A fitted model's guesses for known or invented materials (not calculations).

In5Ge3O (space group P63/mcm) was studied in ML-r²SCAN, where its mean linear CTE at room temperature equals 18.4 ppm/°C.
Within ML-r²SCAN, WOs/a-Al2O3 (remark: a learned potential made the glass; this method failed a lab check) is found to have an effective work function (EWF) of 4.29 eV.
Within ML-r²SCAN+U, In5Nb(PO4)6 (space group P1) is found to have a bulk modulus B_0 of 98 GPa.
Within ML-r²SCAN, Zr2WN2 (space group P4/nmm) is found to have an estimated bandgap energy of 0.00 eV.
Within ML-r²SCAN, the (101) surface of Li3BN2 (space group I41/amd) is found to have a surface energy per unit area of 0.70 J m-2.
Within ML-r²SCAN with hybrid band edges, a-Hf0.8La0.2O1.71S0.19 on a GaN substrate (remark: a learned potential made the glass; this method failed a lab check) is found to have a ΔE_c (insulator relative to the semiconductor) of 1.74 eV.
Within ML-r²SCAN+rVV10, Im-3m V(100) on C2/c SrSiO3(11-1) (remark: this method failed a lab check) is found to have a work of interfacial separation of 1.10 J m-2.
Within ML-r²SCAN, a Ba3Hf2O7(100) slab (space group Cmcm) is found to have a surface energy per unit area of 0.68 J m-2.
bilayer BiTe2 was studied in ML-r²SCAN+rVV10 (remark: this method failed a lab check), where its interlayer separation energy equals 0.355 J m-2.
Sc2GeSb (space group R-3m) was studied in ML-r²SCAN+rVV10, where its estimated bandgap energy equals 0.00 eV.
Within ML-r²SCAN, the (010) surface of LiMgScMoN4 (space group Pc) is found to have a valence band maximum below the vacuum level of 4.63 eV.
Within ML-r²SCAN+rVV10, As57Sb27W16 glass (remark: a learned potential made the glass) is found to have a mass density of 6.93 g/cm3.
Within ML-r²SCAN+rVV10 with HSE06 band edges, a Bi(0001)/baddeleyite-structured ZrO2(111) stack is found to have an electron Schottky barrier of 1.42 eV.
Within ML-r²SCAN, from the Fermi surface, Pd3Pt (space group P-6m2) is found to have an average plasma frequency ω_p of 6.41 eV.
Within ML-r²SCAN+rVV10 with HSE06 band edges, NiAl(110) on SiO2(101) (α-cristobalite structure) is found to have an electron Schottky barrier of 3.93 eV.
Within ML-r²SCAN+rVV10 with HSE06 band edges, a F substitutional on Se (FSe) in PbSe (space group Fm-3m) (at the defect's most favorable μ limit) (remark: further charges may be stable) is found to have a formation energy (E_F = E_g/2) of 0.66 eV.
Ti0.66Sc0.34O1.83 glass was studied in ML-r²SCAN+rVV10 (remark: a learned potential made the glass), where its ΔE_form equals -3.48 eV/atom.
monolayer GaS on Y(0001) was studied in ML-r²SCAN+rVV10, where its W_ad (unrelaxed) equals 5.50 J m-2.
Within ML-DD-r²SCANH with spin-orbit coupling, LiSi2BP4 (space group I-42m) is found to have an estimated bandgap energy of 1.15 eV.
Within ML-r²SCAN, LaRh2Ge2 (space group I4/mmm) is found to have a room-temperature resistivity of 25.1 uOhm cm.
Hf0.52W0.28Ti0.16Sr0.04O2.24 glass was studied in ML-r²SCAN with HSE06's shift (remark: a learned potential made the glass; this method failed a lab check), where its estimated optical band gap (Tauc) equals 4.14 eV.
Within ML-r²SCAN, an YVO3(01-12) slab (space group R-3) is found to have a nitrogen adsorption energy calculated with the r²SCAN functional of 0.20 eV.
Zr2HfTaCu4 (space group P4/mmm) was studied in ML-GGA-PBEsol, where its formation enthalpy equals -0.06 eV/atom.
Within ML-HSE, Lu2Mg2O5 (space group Cmcm) is found to have an ion-clamped dielectric constant of 3.41.